Machine-learning estimates, not calculations

{"formula": "Pm-3m Cu3Au(111) on Fm-3m Cu(100)", "xc": "surrogate r²SCAN+rVV10", "work of separation [J/m²]": 3.12}
{"formula": "VRh3(110) on top of manganese selenide (100)", "xc": "surrogate r²SCAN+rVV10", "remark": "this method failed a lab check: work of separation", "work of separation [J/m²]": 2.49}
{"formula": "dysprosium(0001) on top of RbTbSe2(11-20)", "xc": "surrogate r²SCAN+rVV10", "remark": "this method failed a lab check: work of separation", "work of separation [J/m²]": 1.18}
{"formula": "mercury polonide (100) on top of ScAuSn(100)", "xc": "surrogate r²SCAN+rVV10", "remark": "this method failed a lab check: work of separation", "work of separation [J/m²]": 1.69}
{"formula": "YNi2(100) on top of magnesium iodide (0001)", "xc": "surrogate r²SCAN+rVV10", "remark": "this method failed a lab check: work of separation", "work of separation [J/m²]": 0.33}
{"formula": "P21/m Pt6Si5(001) on R3m InSe(0001)", "xc": "surrogate r²SCAN+rVV10", "remark": "this method failed a lab check: work of separation", "work of separation [J/m²]": 0.61}
{"formula": "Fm-3m Au(100) on P4/nmm CaHBr(001)", "xc": "surrogate r²SCAN+rVV10", "remark": "this method failed a lab check: work of separation", "work of separation [J/m²]": 0.35}
{"formula": "barium zirconate (100) on top of sodium chloride (100)", "xc": "surrogate r²SCAN+rVV10", "work of separation [J/m²]": 0.62}